{"formula": "trigonal Rh12Y2Ge7", "sg": "P-3, trigonal", "xc": "ML-r2SCAN", "ΔHf [eV atom⁻¹]": -0.74}
{"formula": "orthorhombic ThTlTe2Br", "sg": "Imm2, orthorhombic", "xc": "ML-r2SCAN+rVV10", "electron band mass [mₑ]": 0.77}
{"formula": "tetragonal N4Ir3", "sg": "I4/mmm, tetragonal", "xc": "ML-r2SCAN", "ħω_p [eV]": 5.43}
{"formula": "cubic barium(110) surface", "sg": "Fm-3m, cubic", "xc": "ML-r2SCAN", "work function Φ [eV]": 2.32}